Calculated results with some random noise added

monoclinic ZrO2 (P21/c, #14), chlorine substituting for oxygen adjacent to hafnium substituting for zirconium (Cl_O–Hf_Zr); approximate HSE; charge-state transition level (+1/0) under the CBM 0.21 eV